Estimates, from a fitted model

Columns: ML-estimated modulus of compression [GPa]; ML-estimated energy of formation [eV/atom]
Sb2S: 38.7 -0.18
Ba3Sb2: 29.4 -1.2
Ti2AlC0.18N0.82: 168 -1.1
Rh2B: 248 -0.26
Pd2Ag12Al2Tm2Yb3: 86 -0.39
GdB2 [I41/amd]: 147 -0.65
Co4P2O9: 100 -1.9
La0.18Y0.82H3: 74 -0.62